Machine-learning estimates, not calculations

crystal	symmetry	case	functional	remark	transition level above valence band (+2/+1) [eV]
4H-SiC	P6₃mc	complex formed by a phosphorus dopant on a silicon site and vanadium in an interstitial position	surrogate HSE	shallow levels aren't counted	1.66